# Output of a DFT surrogate (not first-principles results)

Rh2S3O12 [No. 4] by ML-r2SCAN+U and HSE06 → electronic contribution to the dielectric constant 3.43
La4Tl8K4SeTe11 [No. 6] by ML-r²SCAN → r2SCAN electronic dielectric constant 7.85